Approximate values from a learned model for known or invented materials

crystal; space group; theory; E_coh [eV per atom]
Y4Zn2N; I4/mmm; ML-r²SCAN+rVV10; 4.42
Ca3PbF8; I4/mmm; ML-r²SCAN; 5.16